Estimated by a model fitted to DFT

Task: estimate the estimated HSE06 hybrid DFT result for the B–Re complex (BSi–ReSi) in disilicon dinitride oxide (No. 36).
Answer: E_bind for (B_Si-Re_Si)⁰ from B_Si⁻ + Re_Si⁺ (positive if bound) 1.1 eV

Q: What does ML-HSE06 hybrid DFT give for the Si–vacancy complex (SiGa–VN) in wurtzite gallium nitride (remark: shallow levels aren't counted)?
A: The (2+/4+) level relative to the valence band maximum is 0.1 eV.

Q: What does ML-HSE06 hybrid DFT give for the Sn–Be complex (Sn_Hf–Beᵢ) in monoclinic hafnium oxide (No. 14) (remark: shallow levels aren't counted)?
A: The (0/2+) level relative to the valence band maximum is 3.81 eV.

Task: estimate the ML-estimated HSE06 hybrid DFT result for the C–Cu complex (C_F–Cuᵢ) in fluorite calcium fluoride (remark: shallow levels aren't counted).
Answer: (4+/6+) level relative to the valence band maximum 2.91 eV

Q: What does surrogate HSE06 hybrid DFT give for the As–Ca complex (AsAl–CaAl) in wurtzite aluminum nitride (remark: shallow levels aren't counted)?
A: The (3-/-) level relative to the valence band maximum is 5.41 eV.

Task: estimate the surrogate HSE06 hybrid DFT result for the Ga–C complex (Ga_Si–Cᵢ) in low quartz (silica).
Answer: E_bind for Fermi energy at the valence band edge (positive if bound) 1.81 eV

Q: What does ML-estimated r2SCAN meta-GGA give for Bᵢ diffusion in α-quartz germanium dioxide (No. 152) (singly negative)?
A: The migration barrier is 2.04 eV.

Task: estimate the estimated HSE06 hybrid DFT result for Mo migration by the vacancy mechanism in Ga2O3 (C2/m) (β-phase, on Ga's site, paired with a vacancy of Ga, charge 0).
Answer: migration barrier 2.92 eV

Q: What does surrogate HSE06 hybrid DFT give for the C–Cl complex (C_As–Clᵢ) in CuAu-I ordered InGaAs₂ (atomically ordered alloy)?
A: The E_bind for Fermi energy at the conduction band edge (positive if bound) is 0.57 eV.

Task: estimate the ML-HSE06 hybrid DFT result for the P–Na complex (P_C–Naᵢ) in cubic diamond (carbon).
Answer: E_bind for neutral defects (positive if bound) 1.39 eV

Q: What does estimated HSE06 hybrid DFT give for the B–P complex (BZr–PO) in HZO (No. 7) (atomically ordered alloy) (remark: shallow levels aren't counted)?
A: The (2-/0) level relative to the valence band maximum is 3.11 eV.

Task: estimate the ML-predicted HSE06 hybrid DFT result for the Cu–O complex (Cuᵢ–Oᵢ) in alpha-alumina (No. 167).
Answer: E_bind for (Cuᵢ-Oᵢ)³⁺ from Cuᵢ²⁺ + Oᵢ⁺ (positive if bound) -0.05 eV

Task: estimate the ML-predicted HSE06 hybrid DFT result for In on Si's site next to a vacancy of Si in beta-Si3N4 (P63/m) (remark: shallow levels aren't counted).
Answer: (2-/-) level relative to the valence band maximum 1.83 eV

Task: estimate the estimated HSE06 hybrid DFT result for the Fe–Sc complex (FeAl–ScAl) in zinc-blende aluminum arsenide.
Answer: E_bind for (Fe_Al-Sc_Al)⁺ from Fe_Al⁺ + Sc_Al⁰ (positive if bound) 0.08 eV

Q: What does ML-estimated HSE06 hybrid DFT give for the As–S complex (AsO–SO) in periclase (magnesium oxide) (remark: shallow levels aren't counted)?
A: The (3+/4+) level relative to the valence band maximum is 0.4 eV.

Task: estimate the surrogate HSE06 hybrid DFT result for Mo on Zn's site next to interstitial H in zinc-blende ZnS (F-43m) (remark: shallow levels aren't counted).
Answer: (0/+) level relative to the valence band maximum 1.96 eV

Task: estimate the ML-HSE06 hybrid DFT result for the Fe–La complex (FeZr–LaZr) in monoclinic zirconia (No. 14) (remark: shallow levels aren't counted).
Answer: (-/0) level relative to the valence band maximum 1.08 eV

Q: What does ML-predicted r2SCAN meta-GGA give for diffusion of Au-site Re via Au vacancies in fcc gold (No. 225)?
A: The migration barrier is 1.31 eV.

Q: What does ML-estimated r2SCAN meta-GGA give for Pd migration by the interstitial mechanism in SnO (P4/nmm) (tetragonal, charge +1)?
A: The migration barrier is 0.6 eV.

Task: estimate the ML-estimated HSE06 hybrid DFT result for the Sb–H complex (Sb_Sc–Hᵢ) in cubic scandium oxide.
Answer: E_bind for (Sb_Sc-Hᵢ)³⁺ from Sb_Sc²⁺ + Hᵢ⁺ (positive if bound) -0.42 eV

Task: estimate the estimated HSE06 hybrid DFT result for the C–Be complex (C_Si–Beᵢ) in zinc-blende SiGe (atomically ordered alloy) (remark: shallow levels aren't counted).
Answer: (+/2+) level relative to the valence band maximum 0.05 eV

Task: estimate the estimated HSE06 hybrid DFT result for the La–vacancy complex (LaW–VS) in 2H-tungsten disulfide (No. 194).
Answer: E_bind for (La_W-V_S)²⁻ from La_W²⁻ + V_S⁰ (positive if bound) 0.9 eV

Q: What does estimated HSE06 hybrid DFT give for the B–Sb complex (BC–SbC) in 4H-silicon carbide?
A: The E_bind for Fermi energy at mid-gap (positive if bound) is 0.63 eV.

Q: What does estimated HSE06 hybrid DFT give for Li on Ga's site next to interstitial C in zinc-blende GaAs (F-43m) (remark: shallow levels aren't counted)?
A: The (+/2+) level relative to the valence band maximum is 0 eV.

Task: estimate the ML-r2SCAN meta-GGA result for Ruᵢ diffusion in hexagonal boron nitride (No. 194) (doubly positive).
Answer: migration barrier 0.69 eV

Task: estimate the surrogate HSE06 hybrid DFT result for As on Si's site next to Be on Si's site in diamond cubic Si (Fd-3m).
Answer: E_bind for Fermi energy at the conduction band edge (positive if bound) 1.12 eV

Q: What does estimated r2SCAN meta-GGA give for Hf migration by the vacancy mechanism in BAs (F-43m) (zinc-blende, on B's site, paired with a vacancy of B, charge -2)?
A: The migration barrier is 3.67 eV.

Task: estimate the ML-HSE06 hybrid DFT result for Si on S's site next to interstitial Co in 2H-MoS2 (P63/mmc).
Answer: E_bind for (Si_S-Coᵢ)⁺ from Si_S⁰ + Coᵢ⁺ (positive if bound) 0.52 eV

Q: What does ML-HSE06 hybrid DFT give for the F–Li complex (F_O–Liᵢ) in bixbyite indium oxide (No. 206)?
A: The E_bind for neutral defects (positive if bound) is -0.35 eV.

Q: What does ML-estimated HSE06 hybrid DFT give for the Mo–vacancy complex (MoHf–VHf) in hafnium silicate (No. 141)?
A: The E_bind for (Mo_Hf-V_Hf)⁺ from Mo_Hf²⁺ + V_Hf⁻ (positive if bound) is 1.01 eV.

Q: What does ML-estimated HSE06 hybrid DFT give for the Be–In complex (BeZn–InZn) in cubic zinc selenide?
A: The E_bind for (Be_Zn-In_Zn)⁺ from Be_Zn⁰ + In_Zn⁺ (positive if bound) is 0.1 eV.

Q: What does surrogate r2SCAN meta-GGA give for diffusion of Be-site Y via Be vacancies in wurtzite beryllium oxide (No. 186) (singly negative)?
A: The migration barrier is 2.45 eV.